Machine-learning estimates (not simulated directly)

* Hf4Ca4O11 (Pm): ML-r²SCAN hole mass 0.67 m_e
* a-SiO1.71Hf0.19 gate dielectric on In2AsP: ML-r2SCAN with hybrid band edges (remark: a learned potential made the glass; this method failed a lab check) electron barrier 4.50 eV